Formula & Space group & System & Theory & Remark & Result \\
\hline
In$_{0.1875}$Al$_{0.8125}$As$_{0.8125}$P$_{0.1875}$/AlAs heterostructure on GaAs(001) & - & - & ML-HSE06 with spin–orbit coupling & this method failed a lab check & electron barrier from the first layer into the second -0.03 eV \\
tetragonal Zn$_4$CdS$_5$ (zinc cadmium sulfide) & No. 119 & Cd/Zn site exchange, charge: 0 & ML-DFT (r2SCAN) & - & energy to exchange two nearby atoms -0.07 eV \\